# Approximate values from a learned model for known or invented materials

ML-DFT (r2SCAN) gives Ta2V5PtRh3Se3 in Fdd2 a mean sound speed of 2.94 km/s.
ML-r2SCAN+U predicts that CaNb2F8 in C2/m has a mean sound speed of 2.59 km/s.